Values estimated by a neural network for possibly hypothetical materials (not calculations).

| formula | space group | case | functional | remark | result |
|---|---|---|---|---|---|
| monoclinic Ir2SnY4Dy | P2_1 | - | ML-r2SCAN meta-GGA | - | bulk resistivity at room temperature 152 μΩ cm |
| Th4Mg3GeTe3As | R32 | - | ML-r2SCAN meta-GGA | - | bulk resistivity at room temperature 53 μΩ cm |
| monoclinic Hg2SO7Se | P2_1 | - | ML-r2SCAN meta-GGA | - | hole effective mass mp* 4.1 m_e |
| (11-22) hexagonal Al2RaO4 surface | P6_322 | - | ML-RPBE | - | DFT (RPBE) adsorption energy for H* -0.34 eV |
| W3Zr deposited on a-HfO2 | - | - | ML-r2SCAN meta-GGA | a learned potential made the glass; this method failed a lab check | effective metal work function 3.65 eV |
| CuGa2/Si (100), with segregated Ge | - | - | ML-r²SCAN with HSE06 band edges | this method failed a lab check | n-type barrier height 0.54 eV |
| monoclinic Li3SbO4 | P2/c | - | ML-r2SCAN meta-GGA | - | predicted band gap 4.00 eV |
| film of a-Sc0.5Ti0.5O1.07N0.46 on InP | - | - | ML-r²SCAN with hybrid band edges | a learned potential made the glass; this method failed a lab check | conduction band offset (Sc0.5Ti0.5O1.07N0.46 relative to InP) 1.26 eV |
| triclinic Cu2Ga3Al3Te6Se4 | P-1 | - | ML-r2SCAN meta-GGA | - | predicted band gap 1.36 eV |
| NiAs2/ZnSe (110) | - | - | ML-r2SCAN meta-GGA | - | interfacial energy 1.19 J/m2 |
| tetragonal Na2HgO2 (110) contacted by tetragonal TiSb2 (101) | - | - | ML-r²SCAN+rVV10 with HSE06 band edges | this method failed a lab check | n-type barrier height 0.32 eV |
| SrCoAs2 | P4/nmm | (112) surface | ML-r2SCAN meta-GGA | - | E_ads(O) from r2SCAN -0.49 eV |